Machine-learning estimates, not calculations

ML-estimated HSE06 predicts that substitutional Na on the Al sublattice next to an extra, interstitial N atom in wurtzite AlN has a defect-pair binding energy for Na_Al(-2) + N_i(+1) → Na_Al–N_i(-1) of 2.05 eV. ML-HSE06 predicts that Te on Ge's site next to interstitial F in germanium has a neutral binding energy of 1.54 eV.